Machine-learned estimates follow: all values approximate what the named method would give, and none is a calculation or measurement. Some random noise has been added.

As for the nearest-neighbour configuration of H substituting for C and an interstitial Pd atom in 4H-SiC (remark: all defects neutral), the pairwise binding energy with ML-estimated HSE06 comes out at 6.1 eV.
For one Zn atom in an interstitial position added to a cluster of two C substituted next to a vacancy in germanium (remark: all defects neutral), the binding energy of the added interstitial expected from ML-estimated HSE06 is 4.9 eV.
For the work of separation for Mg(0001)/B-ended VB2(0001) (aluminium diboride structure) with 2.0e14 atoms/cm² of H between film and substrate (remark: this method has passed no lab check, and failed one on pairs that react), the ML-estimated r2SCAN+rVV10 value is about 2.6 J/m2.
Our ML-estimated HSE06 estimate of the pair binding strength (energy by which the neutral pair lies below its separate neutral constituents) for HfO2 (Pca21) with the Ti interstitial sitting right next to the Ta_i defect is 1.0 eV.
The ML-estimated HSE06 value of the trap binding energy (last interstitial only, all species neutral, positive if trapped) for the defect in germanium made by adding a single Ru interstitial to a vacant site bordered by three In in substitutional positions is about 1.7 eV.
At the ML-estimated r2SCAN level, the interfacial work of separation for K(110) on B-ended CuAl2-type Ta2B(001) with N at 10.5 atoms per nm² trapped beneath the film (remark: not checked against measurements) is about 1.3 J/m².
With ML-estimated HSE06, the defect binding energy (pair and separate parts all uncharged, positive means bound) for the nearest-neighbour pair of a single Sc adatom and an extra B atom on the monolayer in monolayer MoS2 is about 3.9 eV.
The ML-estimated r2SCAN number for the segregation energy of a substitutional B atom at the interface that Si(111) forms with NbPt2 (relaxed from COD 1523673) (remark: an idealized interface) is -0.3 eV.
Result for an interface holding a sheet density of 2.0e14 H atoms per cm² between V(110) and Zr-ended Zr2SnC(0001) (211 MAX structure) (remark: not checked against measurements), ML-estimated r2SCAN level, relaxed separation work (lower of the values for leaving the impurity on the film or on the substrate): 3.6 J/m2.
ML-estimated HSE06 predicts the binding energy (neutral pair relative to its separate neutral parts, positive if bound) for Pt at an interstitial site paired with vanadium occupying one B site at nearest-neighbour distance in BN (P63/mmc) to be about 2.53 eV.
The ML-estimated HSE06 value of the pair binding strength (energy by which the neutral pair lies below its separate neutral constituents) for the 1NN complex of an extra Mn atom between lattice sites with one Ge atom in place of a host Zn atom in ZnS (F-43m) is 2.3 eV.
Our ML-estimated HSE06 estimate of the pair stabilization energy (energy saved by combining two neutral defects into a neutral complex) for the nearest-neighbour pair of one Ni atom in place of a host Ge atom and substitutional P on the Ge site in SiGe is about 1.5 eV.
If ML-estimated r2SCAN+rVV10 is used for MoC(10-10) (tungsten carbide structure) covered first with S at 4.7 atoms per nm² and then with Ba(110) (remark: this method has passed no lab check, and failed one on pairs that react), the resulting relaxed separation work (lower of the values for leaving the impurity on the film or on the substrate) is about 1.22 J/m2.
For Ca(001) bonded to rhenium diboride-type ReB2(11-20) with F at 1.25 monolayer coverage in between (remark: not checked against measurements), we find the ML-estimated r2SCAN work of separation to be 2.23 J/m².
